Approximate values: calculated results with some random noise added.

Here the n-SBH change for the S-doped a-Ti₀.₅₀(Si,Ge)0.50/Si₀.₅Ge₀.₅ interface (sample 10, dopant on Si site 1 in layer 1, coordination 2 Ti + 2 Ge + 1 Si) is given by approximate r²SCAN (VASP, relaxed, force limit: 0.01) as -0.05 eV.
For a system consisting of the gallium impurity occupying germanium site 4 in plane 3, surrounded by 2 Ge and 2 Si, at an amorphous Ti₀.₅₀(Si,Ge)0.50 contact on Si₀.₅Ge₀.₅ (sample 1), the approximate HSE06 + SOC n-SBH change is about 0.70 eV.
If approximate r²SCAN (VASP, relaxed) is used for Se for Si in plane 2 (site 2, with 2 Ge and 2 Si as neighbours) at a contact of amorphous Ti0.50(Si,Ge)0.50 on Si0.5Ge0.5, wide sample 7, the resulting n-SBH change is about -0.20 eV.
This section concerns wide sample 7 of the Si/amorphous Ti₀.₅₀Si₀.₅₀ junction with Si replaced by As at site 23 of the film (coordination shell of 7 Ti and 2 Si), whose n-SBH change in approximate r²SCAN (VASP, unrelaxed) is about -0.13 eV.
The approximate r²SCAN (Ansatz, on VASP's structure) number for the n-SBH change of the Se-doped a-Ni₀.₅₀Si₀.₅₀/Si contact (sample 3, dopant on Si site 1 in plane 1, with 4 Si neighbors) is about -0.6 eV.
Next is Si-site selenium within amorphous Ti₀.₅₀(Si,Ge)0.50 contacting Si₀.₅Ge₀.₅ (site 37 of wide sample 9, neighbouring atoms: 6 Ti, 1 Si), where approximate HSE06 + SOC puts the n-SBH change at 0.0 eV.
For a system consisting of antimony replacing silicon at site 1 (surrounded by 1 Ge and 3 Si) in atomic layer 4 of sample 21 of an amorphous Ti₀.₅₀(Si,Ge)0.50 contact on Si₀.₅Ge₀.₅, the approximate r²SCAN (VASP, relaxed, force limit: 0.015, k points: 4, spin orbit: False) n-SBH change is -0.89 eV.
